AlCo₇N₂ (space group Fm3̄m); ML-r2SCAN; interband ε2 (1 eV) 36.3